Estimates, from a fitted model

# ML-estimated melting temperature [kelvin]; ML-estimated heat conductivity [W/m·K]; ML-estimated volume per atom [Å³]; ML-estimated modulus of rigidity [GPa]; ML-estimated modulus of compression [GPa]
FeSb: 1295 5.6 17.70 57 80
B2La (P6/mmm, No. 191): 2177 30.6 14.05 100 130
Ag3Au2: 1220 276 16.95 33 130
AuInP2S6 (P-31c, No. 163): 920 1.74 21.7 16 31
BO2: 411 11.0 12.29 15 16
Br5Cs2In: 805 0.474 37.8 5.5 11
Na2HgAs4S8: 679 0.87 23.6 11 22
Hf0.92Se0.9S0.1: 2234 2.89 19.56 67 130
As2Ba2Ca (P21/c, No. 14): 1547 1.11 34.3 18 33
ClNPb2: 898 1.71 23.3 20 39
Ta3V: 2536 25.9 17.17 59 190
N2Ta: 2181 29.2 9.78 210 350
LaSi3 (I4/mmm, No. 139): 1563 19.7 19.50 49 80
SmLaO3: 2512 2.14 15.78 62 140
Mg3Tm: 1086 45.5 24.1 28 46
NaLuF4: 1223 3.97 12.54 34 77
Cl6Cs3Sm: 1111 0.62 38.9 7.0 15
Ge2In2O11SrW: 1528 1.72 13.40 43 100
CeIn3Li3S8: 1240 1.36 21.8 22 45
Eu2GeO3 (C2/c, No. 15): 1694 2.02 16.58 43 80
Bi2Rh3STe: 1216 5.7 20.8 34 90
Ge2Ir3O10: 1559 25.5 10.34 100 270
CaHgSnSe4: 1039 0.58 27.8 15 35
BBr2Hg2I5: 430 0.363 37.5 5.1 11